Values estimated by a neural network for known or invented materials

Task: estimate the ML-hybrid DFT (HSE06) result for HgCd2SeS2 in I-4m2.
Answer: predicted VBM–CBM gap 1.21 eV

Task: estimate the ML-DD-r2SCANH with spin-orbit coupling result for MgCN2 in P42/mmc.
Answer: predicted VBM–CBM gap 6.23 eV

Q: What does ML-HSE06+D3 give for Cd2ZnGeTe2O2 in Fmm2?
A: The predicted VBM–CBM gap is 0.32 eV.

Q: What does ML-hybrid DFT (HSE06) give for BiCu(SbO4)2 in P21/m?
A: The predicted VBM–CBM gap is 1.41 eV.

Q: What does ML-hybrid DFT (HSE06) give for Na5NbS4Cl2 in Amm2?
A: The predicted VBM–CBM gap is 3.25 eV.

Q: What does ML-hybrid DFT (HSE06) give for CaBe5N4 in P-3m1?
A: The predicted VBM–CBM gap is 3.29 eV.

Q: What does ML-HSE06 with spin-orbit coupling give for CuZn2AlS4 in Cmcm?
A: The predicted VBM–CBM gap is 2.94 eV.

Q: What does ML-DD-r2SCANH with spin-orbit coupling give for CuAl5S8 in F-43m?
A: The predicted VBM–CBM gap is 2.81 eV.

Q: What does ML-hybrid DFT (HSE06) give for Ag3Hf2F14 in C2/m?
A: The predicted VBM–CBM gap is 2.61 eV.

Task: estimate the ML-evGW0 result for Ba6CaSc6Te15Rh2Se4 in C2/m.
Answer: predicted VBM–CBM gap 1.36 eV

Task: estimate the ML-hybrid DFT (HSE06) result for RbCd2F5 in Immm.
Answer: predicted VBM–CBM gap 5.36 eV

Task: estimate the ML-hybrid DFT (HSE06) result for PbLuCuS3 in Cmcm.
Answer: predicted VBM–CBM gap 2.26 eV

Q: What does ML-HSE06 with spin-orbit coupling give for HgMo3S6 in P6322?
A: The predicted VBM–CBM gap is 0.95 eV.

Q: What does ML-hybrid DFT (HSE06) give for Os2Si3 in P-4c2?
A: The predicted VBM–CBM gap is 1.36 eV.

Q: What does ML-hybrid DFT (HSE06) give for Ca4Al2Sb2Se3 in Cm?
A: The predicted VBM–CBM gap is 1.18 eV.

Q: What does ML-hybrid DFT (HSE06) give for Sc2IF5 in Cmmm?
A: The predicted VBM–CBM gap is 3.46 eV.

Q: What does ML-HSEsol give for BaCa16Zn15Te32 in F222?
A: The predicted VBM–CBM gap is 2.01 eV.

Q: What does ML-HSE06 with spin-orbit coupling give for SrCaZn4 in F-43m?
A: The predicted VBM–CBM gap is 0.00 eV.

Q: What does ML-hybrid DFT (HSE06) give for C6Br6N2O4S in P21?
A: The predicted VBM–CBM gap is 3.23 eV.

Q: What does ML-hybrid DFT (HSE06) give for Ca3PbO4 in Fmm2?
A: The predicted VBM–CBM gap is 2.52 eV.

Q: What does ML-hybrid DFT (HSE06) give for Hg4CdFe10O20 in I41/a?
A: The predicted VBM–CBM gap is 2.42 eV.

Q: What does ML-hybrid DFT (HSE06) give for Ca7BeZn11O19 in P-1?
A: The predicted VBM–CBM gap is 3.58 eV.

Q: What does ML-evGW0 give for Sr4Sb6O19 in I23?
A: The predicted VBM–CBM gap is 4.46 eV.

Q: What does ML-HSE06 with spin-orbit coupling give for Rb2PdS2F14 in P63mc?
A: The predicted VBM–CBM gap is 4.19 eV.